crystal & space group & functional & unscreened free-carrier plasma energy ħω_p [eV] \\
\hline
Zn$_2$Au$_2$Sr & I4/mmm & ML-DFT-r2SCAN & 5.97 \\
InTi$_4$N$_2$F & P$\bar{6}$m2 & ML-DFT-r2SCAN & 3.35 \\
Y2Rh4GaGe3 & P-4m2 & ML-DFT-r2SCAN & 4.10 \\
Al$_5$Pt$_6$Hf & Cmmm & ML-DFT-r2SCAN & 5.10 \\
Zn$_2$Mn$_7$Pd$_3$ & R$\bar{3}$m & ML-DFT-r2SCAN & 3.02 \\
Mg$_5$CBi$_2$ & Pnma & ML-DFT-r2SCAN & 2.08 \\
InNb3O6 & P21/c & ML-DFT-r2SCAN & 1.77 \\
BaLaB$_2$Te$_6$ & R$\bar{3}$ & ML-DFT-r2SCAN & 1.66 \\
NiAlMn$_3$Ti$_2$Zr & C2/m & ML-DFT-r2SCAN & 2.07 \\
Au$_4$Sr$_3$Ge$_4$ & I$\bar{4}$3m & ML-DFT-r2SCAN & 3.22 \\
AgCo$_2$Tb$_4$ & Cmcm & ML-DFT-r2SCAN & 2.15 \\
Mo5W3 & Cmmm & ML-DFT-r2SCAN & 7.71 \\
Ga$_2$AuRuSr & I$\bar{4}$m2 & ML-DFT-r2SCAN & 3.98 \\
GaPt$_4$Sc$_2$Sb$_3$ & P1 & ML-DFT-r2SCAN & 2.41 \\
Cu$_3$Zr & I4/mmm & ML-DFT-r2SCAN & 4.46 \\
Mg$_2$VCr & P4/mmm & ML-DFT-r2SCAN & 3.05 \\
CoGa$_6$TaMg$_{14}$Y & Pm & ML-DFT-r2SCAN & 2.88 \\
Sr2Mn9In6Sn3Rh4 & P-3m1 & ML-DFT-r2SCAN & 2.73 \\
Ca$_4$Ba$_5$ & I4/mmm & ML-DFT-r2SCAN & 1.71 \\
Co2InP & Pmmn & ML-DFT-r2SCAN & 3.39 \\
Ru$_3$Nb$_2$Sc & P4/mmm & ML-DFT-r2SCAN & 3.77 \\
Ga$_9$Al$_3$Y$_4$ & Imm2 & ML-DFT-r2SCAN & 3.73 \\
AlGaIr$_3$ & R$\bar{3}$m & ML-DFT-r2SCAN & 4.23 \\
RuGaLaO$_6$ & P312 & ML-DFT-r2SCAN & 1.11 \\
Bi$_3$Y$_{15}$Sr$_3$Te$_{16}$ & R$\bar{3}$m & ML-r2SCAN+rVV10 & 3.13 \\
PtAu$_5$ & P2$_1$/m & ML-DFT-r2SCAN & 7.06 \\
Y7Cd14GeIr7Pd8 & Cmcm & ML-DFT-r2SCAN & 3.13 \\
La2ScGe & P4/mmm & ML-DFT-r2SCAN & 3.37 \\
W$_7$U$_4$Si$_6$ & Im$\bar{3}$m & ML-DFT-r2SCAN & 2.44 \\
Ga$_{12}$Y$_3$La$_9$Sr$_6$Ba$_2$ & Cmcm & ML-DFT-r2SCAN & 1.34 \\
Ru$_{13}$Nb$_4$C$_4$ & Im$\bar{3}$ & ML-DFT-r2SCAN & 2.97 \\
Pt$_4$Ni$_2$Al$_4$Ca$_7$ & C2/m & ML-DFT-r2SCAN & 3.07 \\